Estimates, from a fitted model

For each compound: ML-estimated fundamental gap [eV]; ML-estimated average atomic volume [Å^3]; ML-estimated elastic modulus E [GPa]; ML-estimated thermal conductivity [W/m·K]
Sn<sub>0.81</sub>In<sub>0.19</sub>Te<sub>2</sub>: 0.41 33 36.7 0.69
AgGa<sub>0.95</sub>Sb<sub>0.05</sub>O<sub>2</sub> [Pna2<sub>1</sub>]: 2.29 13.5 58 1.46
BaCo2P1.4V0.6O8: 2.42 12.6 103 2.10
TlAgS0.94Se0.06: 1.06 24 28.8 0.287
Cd<sub>0.87</sub>Zn<sub>0.13</sub>Se: 1.80 27 46.0 3.41
AlY<sub>5</sub>H<sub>15</sub>Cl<sub>3</sub> [Pnma]: 3.54 12.2 78 2.81
Al<sub>0.95</sub>B<sub>0.05</sub>As<sub>0.08</sub>Sb<sub>0.92</sub>: 1.38 28 78 10.7
KBi3S1.5Se3.5: 0.56 29 44.9 0.66
Y1.99Dy0.01Ti2S2O5: 1.90 14.8 164 3.11
Mg<sub>0.4</sub>Hg<sub>0.6</sub>Te: 0.93 33 35.0 0.78
Ba<sub>2.92</sub>SiCd<sub>0.08</sub>O: 0.60 31 51 0.60
Pd0.03Pt0.97S [P42/mmc]: 1.00 18.3 93 18.9
Ba<sub>2</sub>SbInO<sub>6</sub>: 3.08 14.1 221 5.9
Cd0.84Ni0.16S: 2.01 22 55 2.04
CdGaCsS<sub>3</sub>: 3.27 28 35.2 1.03
Sr<sub>2</sub>RbBBr<sub>2</sub>O<sub>3</sub>: 6.07 24 35.4 1.34